These calculated values have been blurred a little, so none is exact

{"compound": "polar orthorhombic HfO2", "system": "complex of Ta substituting for Hf and Y occupying one Hf site at nearest-neighbour separation", "method": "approximate HSE06", "remark": "some electrons of Ta_Hf–Y_Hf(-6) may be the host's own; Ta_Hf–Y_Hf(-6) may not be converged; some electrons of Ta_Hf(-5) may be the host's own; Ta_Hf(-5) may not be converged", "pair binding energy at total charge -6 [eV]": -0.16}
{"compound": "low quartz (SiO2)", "system": "1NN complex of the Sn_Si substitutional defect with H at an interstitial site", "method": "approximate HSE06", "complex binding energy with E_F at the valence band's top [eV]": 0.38}
{"compound": "In0.5Ga0.5As, with In and Ga in alternate (001) planes (the real alloy is mostly random)", "system": "C on As's site next to Si on Ga's site", "method": "approximate HSE06", "remark": "C_As–Si_Ga(0) can rearrange into a lower defect", "neutral-state association energy [eV]": 2.1}
{"compound": "wurtzite AlN", "space_group": "P63mc", "system": "zinc atom occupying an aluminum site beside beryllium substituting for aluminum", "method": "approximate HSE06", "charge-conserving binding energy for Be_Al(0) + Zn_Al(-1) → Be_Al–Zn_Al(-1) [eV]": 0.27}
{"compound": "hafnon, HfSiO4", "system": "N_O-Si_Hf pair", "method": "approximate HSE06", "remark": "N_O–Si_Hf(+5) may not be converged; N_O(+5) may not be converged; the host may rearrange around N_O(+5)", "energy gain upon N_O(+5) + Si_Hf(0) → N_O–Si_Hf(+5) [eV]": 3.44}
{"compound": "BN", "space_group": "F-43m", "system": "C atom occupying a B site beside substitutional C on the B sublattice", "method": "approximate HSE06", "binding energy for C_B(+1) + C_B(+1) → C_B–C_B(+2) [eV]": -0.85}
{"compound": "HfZrO4", "space_group": "Pc", "system": "complex of Y at a site normally held by Zr and the Y_Hf substitutional defect at nearest-neighbour separation, an ordered alloy", "method": "approximate HSE06", "association energy for Y_Hf(0) + Y_Zr(0) → Y_Hf–Y_Zr(0) [eV]": 0.6}
{"compound": "β-Ga2O3", "system": "Si_Ga substitutional defect immediately neighbouring Cl at a site normally held by O", "method": "approximate HSE06", "binding energy (positive if they attract) (Fermi level at the host's own trapped hole's level) [eV]": -1.31}